* interface of LaSc0.25Al0.75O3 with SrSn0.5Hf0.5O3, strained to SrTi0.25Ge0.75O3 (001): an ML model of a dielectric-dependent hybrid+SOC (remark: this method failed a lab check) conduction-band edge of SrHf0.5Sn0.5O3 above that of LaAl0.75Sc0.25O3 0.39 eV
* interface of β-In0.25Al0.75GaO3 with β-In0.5Al1.5O3, strained to β-Ga2O3 (001): an ML model of a dielectric-dependent hybrid+SOC (remark: this method failed a lab check) conduction-band edge of β-Al1.5In0.5O3 above that of β-Al0.75In0.25GaO3 0.37 eV
* AgNbO3/YLu0.5In0.5O3 on SrTiO3(001): an ML model of a dielectric-dependent hybrid+SOC (remark: this method failed a lab check) conduction-band edge of YLu0.5In0.5O3 above that of AgNbO3 3.17 eV
* interface of BaTiO3 with PbZrO3, strained to LaScO3 (001): an ML model of a dielectric-dependent hybrid+SOC (remark: this method failed a lab check) conduction-band edge of PbZrO3 above that of BaTiO3 0.76 eV